NaTaO3/Ba0.5Sr0.5Hf0.25Ti0.75O3 on BaSnO3(001) | an ML model of a dielectric-dependent hybrid + spin-orbit coupling (remark: this method failed a lab check) | conduction band discontinuity ΔE<sub>c</sub> (positive if higher in Ba<sub>0.5</sub>Sr<sub>0.5</sub>Hf<sub>0.25</sub>Ti<sub>0.75</sub>O<sub>3</sub>) -0.3 eV
YInAg2Si2 [P-6m2] | ML-DFT-r2SCAN | plasma frequency ω<sub>p</sub> 3.2 eV
orthorhombic Y<sub>3</sub>MgB<sub>3</sub> [Pmma, orthorhombic] | ML-r2SCAN+rVV10 | rigidity modulus 52 GPa
Nb3GaCN [P-3m1], C and Nb on each other's sites, charge: 0 | ML-DFT-r2SCAN | site-exchange energy for two neighboring atoms 9.6 eV
Sc2AlZn2Ag [P6/mmm] | ML-DFT-r2SCAN | predicted E<sub>gap</sub> 0.0 eV
cubic Sc<sub>3</sub>ZnO [Pm-3m, cubic] | ML-DFT-r2SCAN | resistivity ρ at 300 K 24 uOhm cm
(11-3)-oriented monoclinic YRh<sub>3</sub>Sn<sub>2</sub> surface [C2/m, monoclinic] | ML-RPBE | E<sub>ads</sub> of OOH (RPBE) 2.6 eV
Fm-3m LiF(100) on Ia-3 Dy2O3(110) | ML-r2SCAN+rVV10 (remark: this method failed a lab check) | separation work 0.8 J m-2